Hg0.125Cd0.6875Mg0.1875Te/Hg0.375Cd0.625S0.3125Te0.6875 on CdTe(110) / ML-HSE06+SOC (remark: this method failed a lab check) / conduction band discontinuity ΔEc (positive if higher in Hg0.375Cd0.625S0.3125Te0.6875): -0.83 eV
Hf2SnO5 (space group #59), Sn monovacancy, at the defect's most favorable μ limit / ML-r²SCAN with HSE06 band edges (remark: further charges may be stable) / formation energy for EF in the middle of the band gap: 0.63 eV
CaZr3Sn2WO14 (space group #149) / ML-DD-RSH-CAM with spin-orbit coupling / predicted band gap Eg: 5.44 eV
β-Ga2O3/β-Al0.75In0.5Ga0.75O3 on β-Ga2O3(010) / an ML model of a dielectric-dependent hybrid+SOC (remark: this method failed a lab check) / valence band discontinuity ΔEv (positive if higher in β-Ga2O3): -0.05 eV